formula & symmetry & case & method & remark & transition level above valence band (0/-1) [eV] \\
\hline
ordered AgIn0.5Al0.5Te2 & I-4 & Sn atom occupying an In lattice site & ML-DD-RSH-CAM & further charges may be stable & 1.48 \\